ML estimates for known or invented materials (not calculations)

We ran ML-r2SCAN meta-GGA on CuPtHf3 (Cmcm) and found that its imaginary part of the dielectric constant due to interband transitions at 5 eV is 10.2.
We ran ML-r2SCAN meta-GGA on Co5Si3B (P63/mcm) and found that its B/G is 1.97.